Estimates, from a fitted model

Columns: ML-estimated band gap [eV]; ML-estimated melting point [kelvin]; ML-estimated bulk modulus [GPa]; ML-estimated linear thermal expansion coefficient [10⁻⁶/K]
NdO6TaZr: 4.27, 2400, 153, 6.6
EuV0.94P0.06O4: 3.21, 1800, 123, 5.4
CuBiSe0.67S0.33O: 0.87, 1200, 84, 17
InBi4Te6.72O0.28: 0.25, 830, 39.1, 17
CdSrGeSe4: 2.45, 1200, 35.2, 13
Y4TiSe4S4: 0.41, 1600, 65, 13
Cs4Sb2Cl12O: 2.84, 670, 10.3, 41
SrNa2SiS4: 4.33, 1400, 36.0, 22
TaLi3S4: 3.29, 1100, 22.1, 24
Y2V2IO9: 3.12, 1700, 105, 7.8
In1.01Ag1.1Se1.9: 1.22, 1200, 43.8, 5.4
PdSO3: 2.60, 720, 22.7, 18
Na0.99Zn0.1Ge1.9In0.01N3: 3.32, 1500, 140, 6.8
MoFe3O6: 1.34, 1400, 127, 11
Gd5Cs2Rb3Se10: 2.99, 1600, 36.7, 17
Sb0.01As0.99PPd: 0.48, 1200, 115, 9
YbSb2S3.8Pt0.2: 0.98, 1200, 45.1, 14
SrLi4Dy1.5B0.5O6: 5.66, 1700, 97, 14
Na2Si2Hg2.98Zn0.02S8: 2.86, 910, 31.7, 15
Cd0.16Zn0.84Se: 2.43, 1600, 62, 7.6
In8S9.96Te5.04: 1.71, 1000, 29.5, 12
Hg7.5Tl3.4Rb0.6Cl6: 2.40, 580, 23.9, 32
Al0.9In0.1N: 4.96, 2400, 193, 4.2
Gd3Se2PS11: 2.30, 1100, 40.0, 15